None of the values below was calculated or measured; each is a machine-learned estimate of what the named method would yield. Some random noise has been added.

If you need the binding energy of the complex (neutral defects, energy cost of separating the pair) for Mg on a lattice site adjacent to Cl in an interstitial position (Mg$_\text{Ge}$–Cl$_\text{i}$) in Ge, surrogate HSE06 hybrid DFT gives 1.8 eV.
In the case of a W–C defect pair (W_i–C_N) in c-boron nitride, the association energy for neutral pair from neutral constituents (energy released on pairing) from surrogate HSE06 hybrid DFT is 4.7 eV.
Note on the boron-on-Si substitution where IrGa meets SiGe (110) (remark: an idealized interface): interfacial segregation energy with surrogate r2SCAN meta-GGA is about -0.01 eV.
The surrogate r2SCAN meta-GGA functional places the bulk-to-interface segregation energy for interstitial manganese located at the SiGe (110)/SrSi boundary (remark: an idealized interface) at -1.2 eV.
The surrogate r2SCAN meta-GGA functional places the solute segregation energy (energy with the dopant at its preferred interface site less that with it in the semiconductor) for the Zn_i defect at the interface that Si (110) forms with In (remark: an idealized interface) at about -2.0 eV.
We report the surrogate HSE06 hybrid DFT Eb (neutral defects, energy released on pairing) for a Na–F defect pair (Na_i–F_i) in diamond-cubic Ge (Fd-3m, cubic) as 1.2 eV.
The short answer is that the surrogate HSE06 hybrid DFT total binding energy for a vacancy with two Be and one B on neighbouring lattice sites in silicon (Si) (remark: all defects neutral) is about 3.9 eV.
Going by surrogate r2SCAN meta-GGA, the relaxed separation energy per unit area for Au (111) deposited over an amount of chlorine equivalent to 0.17 ML on BaO-terminated BaZrO3 (001) (remark: not checked against measurements) should be 0.0 J m-2.
As for the strontium-palladium pair (Sr(C)–Pd(i)) in cubic diamond (carbon), the binding energy (positive if they attract) (between neutral defects) with surrogate HSE06 hybrid DFT comes out at 6.2 eV.
Note that the surrogate HSE06 hybrid DFT binding energy (positive if they attract) (between neutral defects) for Ni on Cd's site next to interstitial B in zinc-blende CdTe (F-43m) is about 2.6 eV.
The surrogate HSE06 hybrid DFT data give the binding energy (neutral defects, energy released on pairing) for a substitutional W impurity adjacent to the Nb interstitial (W_Ge–Nb_i) in Ge as 2.41 eV.
